Estimates for ideal, clean interfaces

## Nb (110) grown on Sb2Te (0001)
surrogate r2SCAN+rVV10 results
interfacial work of separation: 2.41 J m-2

## Ag2F (10-10) grown on BaZnO2 (01-12)
surrogate r2SCAN+rVV10 results
remark: this method failed a lab check: work of separation
interfacial work of separation: 1.42 J m-2

## P-6m2 MoP(10-11) on I-42d SiO2(100)
surrogate r2SCAN+rVV10 results
remark: this method failed a lab check: work of separation
interfacial work of separation: 2.08 J m-2

## Ba (110) on CrB-type VB (111)
surrogate r2SCAN+rVV10 results
remark: this method has passed no lab check, and failed one on pairs that react
interfacial work of separation: 2.07 J m-2

## Sr (10-11) grown on Cd (0001)
surrogate r2SCAN+rVV10 results
interfacial work of separation: 1.22 J m-2

## V (110) grown on CdZnTe2 (112) [zincblende (110)]
surrogate r2SCAN+rVV10 results
remark: this method failed a lab check: work of separation
interfacial work of separation: 2.01 J m-2

## BaMoO3 (110) grown on Ba3V2O8 (01-12)
surrogate r2SCAN+rVV10 results
remark: this method failed a lab check: work of separation
interfacial work of separation: 1.27 J m-2

## Imma Zn2SnO4(001) [spinel (100)] on Pca21 PtGeSe(010)
surrogate r2SCAN+rVV10 results
interfacial work of separation: 0.83 J m-2

## Ni2B (110) grown on Ti2InN (0001)
surrogate r2SCAN+rVV10 results
interfacial work of separation: 5.06 J m-2

## Pd3Sn (100) grown on BiInO3 (010)
surrogate r2SCAN+rVV10 results
remark: this method failed a lab check: work of separation
interfacial work of separation: 1.5 J m-2

## P-6m2 MoP(10-11) on P-3m1 SrMg2Sb2(0001)
surrogate r2SCAN+rVV10 results
remark: this method failed a lab check: work of separation
interfacial work of separation: 1.92 J m-2

## ZrN (100) grown on MgAu (111)
surrogate r2SCAN+rVV10 results
interfacial work of separation: 1.58 J m-2

## MnPt (101) grown on NbIr (101)
surrogate r2SCAN+rVV10 results
interfacial work of separation: 4.44 J m-2

## Ni3Si (100) grown on TaIr3 (100)
surrogate r2SCAN+rVV10 results
interfacial work of separation: 5.7 J m-2

## Hf (0001) on Al-terminated 211 MAX-type Ti2AlN (0001)
surrogate r2SCAN+rVV10 results
remark: this method has passed no lab check, and failed one on pairs that react
interfacial work of separation: 3.61 J m-2

## Pt2Ge (11-21) grown on WN (0001)
surrogate r2SCAN+rVV10 results
interfacial work of separation: 4.58 J m-2

## NbB (010) grown on Nb5B6 (010)
surrogate r2SCAN+rVV10 results
interfacial work of separation: 7.41 J m-2

## hexagonal YSi2 (10-11) grown on TiTc (111)
surrogate r2SCAN+rVV10 results
interfacial work of separation: 4.39 J m-2

## F-43m ZnS(110) on I4/mmm Sr2ZnN2(001)
surrogate r2SCAN+rVV10 results
interfacial work of separation: 0.54 J m-2

## R-3c AlF3(0001) on Fm-3m Na2S(111)
surrogate r2SCAN+rVV10 results
interfacial work of separation: 0.48 J m-2

## HfGe2 (001) grown on TlAgTe (100)
surrogate r2SCAN+rVV10 results
remark: this method failed a lab check: work of separation
interfacial work of separation: 0.88 J m-2

## Sr3Ti2O7 (001) grown on AlAs (100)
surrogate r2SCAN+rVV10 results
interfacial work of separation: 1.64 J m-2

## Nb2AlC (0001) grown on PbTe (100)
surrogate r2SCAN+rVV10 results
remark: this method failed a lab check: work of separation
interfacial work of separation: 2.51 J m-2

## R-3c Al2O3(01-12) on P-421m BaTe3(100)
surrogate r2SCAN+rVV10 results
interfacial work of separation: 0.32 J m-2

## As (0001) grown on TmAu (110)
surrogate r2SCAN+rVV10 results
interfacial work of separation: 1.62 J m-2

## P-3m1 ZrSe2(0001) on Fm-3m CdO(100)
surrogate r2SCAN+rVV10 results
interfacial work of separation: 0.5 J m-2

## YH2 (110) grown on CdCN2 (01-12)
surrogate r2SCAN+rVV10 results
remark: this method failed a lab check: work of separation
interfacial work of separation: 1.55 J m-2

## Zn (0001) grown on CoSi2 (111)
surrogate r2SCAN+rVV10 results
interfacial work of separation: 1.81 J m-2

## Pt2B (0001) grown on PbCl2 (001)
surrogate r2SCAN+rVV10 results
remark: this method failed a lab check: work of separation
interfacial work of separation: 0.93 J m-2

## hexagonal NbN (10-10) grown on FeCo (110)
surrogate r2SCAN+rVV10 results
interfacial work of separation: 3.21 J m-2

## Cu2S (102) grown on TmN (100)
surrogate r2SCAN+rVV10 results
interfacial work of separation: 1.26 J m-2

## SrSn2As2 (0001) grown on cubic HfO2 (111)
surrogate r2SCAN+rVV10 results
remark: this method failed a lab check: work of separation
interfacial work of separation: 0.31 J m-2